Pd13Cd126 features an ML-estimated Young's modulus of 54 GPa.
SnHfO features an ML-estimated Young's modulus of 144 GPa.
Mn2Si2Ca features an ML-estimated Young's modulus of 148 GPa.
Mo0.85Ta0.15S2 features an ML-estimated Young's modulus of 84 GPa.